Surrogate-model predictions

formula; space group; case; method; result
polar orthorhombic HfO2; -; Te substituting for O beside a Ba atom occupying a Hf site; surrogate HSE06; pair binding energy for a Fermi level at the conduction band's bottom 0.41 eV
alpha-Al2O3; R-3c; C_i defect with a single Be atom replacing Al as its nearest neighbour; estimated HSE06; fixed-charge binding energy for Be_Al(-1) + C_i(-1) → Be_Al–C_i(-2) 0.07 eV
diamond cubic Si; -; first-neighbour pair formed by a single Cu interstitial and a single Be interstitial; ML-predicted HSE06; E_B (neutral) 0.65 eV
Hf0.5Zr0.5O2 in hafnia's polar orthorhombic form, with Hf and Zr in alternate (001) planes; -; I_O-Na_Hf pair; ML-predicted HSE06; binding energy of the pair in charge state -4 0.6 eV
diamond-cubic Ge; Fd-3m; Be interstitial beside a S atom occupying a Ge site; estimated HSE06; Fermi-level-dependent binding energy at the conduction band's bottom 1.43 eV
hafnon, HfSiO4; -; Hf vacancy in the first coordination shell of In on the Si sublattice; estimated HSE06; defect-pair binding energy for In_Si(-1) + v_Hf(-3) → In_Si–v_Hf(-4) 0.1 eV
m-ZrO2; -; interstitial H and substitutional W on the Zr site on neighbouring sites; ML-predicted HSE06; pair binding energy (W_Zr(-1) + H_i(-1) + e⁻ → W_Zr–H_i(-3)) 0.11 eV
β-Si3N4; P63/m; Hf at a site normally held by Si paired with a vacant N site at nearest-neighbour distance; ML-estimated HSE06; binding energy at E_F = the conduction band's bottom 1.2 eV
zircon, ZrSiO4; -; Ag_Zr-Sr_Zr complex; surrogate HSE06; neutral-state association energy 0.79 eV
zinc-blende SiGe; F-43m; B occupying one Ge site immediately neighbouring a single P atom replacing Si, an ordered alloy; estimated HSE06; E_B (neutral) 1.33 eV
4H-SiC; -; Al on Si's site next to In on Si's site; surrogate HSE06; energy lowering upon pairing, Al_Si(-1) + In_Si(-1) → Al_Si–In_Si(-2) -0.49 eV
α-quartz SiO2; -; 1NN complex of the O vacancy with interstitial K; surrogate HSE06; pair binding energy (v_O(0) + K_i(+1) → v_O–K_i(+1)) 0.15 eV
C; Fd-3m; interstitial hydrogen next to substitutional vanadium; ML-predicted HSE06; E_bind for neutral defects (> 0 is attractive) 1.9 eV
CuAu-I ordered InGaAs2; -; nearest-neighbor pair of a Li_i interstitial and Zr substituting for In, an ordered alloy; ML-HSE06; reaction energy gain for Zr_In(+1) + Li_i(+1) → Zr_In–Li_i(+2) -0.32 eV
zinc-blende GaAs; -; Se_As-Mn_i pair; ML-HSE06; pair binding energy at total charge +1 0.1 eV
bixbyite In2O3; -; F atom at an interstitial site next to a K interstitial; ML-HSE06; binding energy with the Fermi level at the conduction band's bottom 0.68 eV